Please note that all values here are machine-learned estimates of the indicated method's results, not actual calculations or measurements. Some random noise has been added.

The value we adopt for the surrogate r²SCAN best-site segregation energy of antimony occupying one Si site at the interface of Ti3Pt5 on Si(111) (remark: an idealized interface) is -0.64 eV.
Surrogate r²SCAN interface segregation energy (referenced to the dopant inside the semiconductor, negative if the best interface site attracts it) for palladium at an interstitial site at the junction of TaGe2 and Si(110) (remark: an idealized interface): -2.69 eV.
For the Li_i defect at the buried interface of Zr2Cu-covered Si(001) (remark: an idealized interface), we find the surrogate r²SCAN interfacial dopant segregation energy to be about 0.03 eV.
In this work, the bulk-to-interface transfer energy (dopant energy at the best interface site minus that in the semiconductor) for an interstitial nickel atom at an interface site in the Ga/Si(110) stack (remark: an idealized interface) at the surrogate r²SCAN level is -1.77 eV.
In the case of carbon on a host lattice site at an interface site in the Hf (hcp)/Si(001) stack (remark: an idealized interface), the dopant segregation energy (best interface site relative to the semiconductor interior, negative if the interface is preferred) from surrogate r²SCAN is -1.7 eV.
System: the Cu/Si(110) interface with indium on a host lattice site (remark: an idealized interface); functional: surrogate r²SCAN; interfacial dopant segregation energy: about -1.1 eV.
The predicted bulk-to-interface transfer energy (dopant energy at the best interface site minus that in the semiconductor) for one bismuth atom in place of a host Ge atom at the interface between ScPd3 and Ge(111) (remark: an idealized interface), using surrogate r²SCAN, is -1.31 eV.
